Machine-learning estimates, not calculations

ML-estimated r²SCAN+rVV10 predicts that the Pt(111)/MoSi₂(101) (molybdenum disilicide structure) interface (remark: this method has passed no lab check, and failed one on pairs that react) has a work of separation of 4.53 J/m2.
ML-estimated r²SCAN+rVV10 predicts that Bi₂Ir₂O₇(111)/Cs₂PbCl₆(111) (remark: this method failed a lab check: work of separation) has a work of separation of 1.34 J/m2.